crystal; space group; system; functional; remark; result
AgBiCl4; P2/c; -; ML-DFT-r2SCAN; -; mean atomic volume 28 Å3/atom
La2Hf2O7(110) [Fd-3m]/ZnTe(110) [F-43m] heterointerface; -; -; ML-r²SCAN+rVV10 with HSE06 band edges; -; conduction band offset of La2Hf2O7 with respect to ZnTe 1.5 eV
Ba3Ge2B6O16; P-1; -; ML-DFT-r2SCAN; -; estimated minimum direct energy gap 5.3 eV
C12H10MgO5S; C2/c; -; ML-r²SCAN+rVV10 shifted to the HSE06 gap; -; Abbe number 22
Gd3ScHgS7; Iba2; at 300 K; ML-DFT-r2SCAN; -; lattice thermal conductivity at a grain size of 100 nm 0.8 W/m-K
ScNiSb(110) [F-43m] with an Au(111) [Fm-3m] overlayer; -; -; ML-r²SCAN+rVV10 with HSE06 band edges; this method failed a lab check; barrier height ΦBp 0.1 eV
Cr2Fe21Ir14Os3; Immm; -; ML-DFT-r2SCAN; -; imaginary part of the interband dielectric function at 1.5 eV 38
DyNiPb; P-62m; -; ML-DFT-r2SCAN; -; Fermi velocity vF (rms) 4.3 ×10⁵ m/s
Mg5ScNb2Cu12; P4/mmm; -; ML-DFT-r2SCAN; -; visible transmittance T_vis at a film thickness of 10 nm 28 %
Y(NiH3ON)2(HNiO2)3; C2; -; ML-DFT-r2SCAN; -; transverse elastic wave velocity vt 3.0 km/s
PbP2S6; R3; -; ML-r²SCAN+rVV10; -; estimated direct band gap deformation potential ∂Eg,dir/∂ln V 0.3 eV
Na2AgPS4; Pmn2_1; -; ML-r²SCAN+rVV10 and r²SCAN; -; conduction-band Fröhlich electron–phonon coupling constant 2.0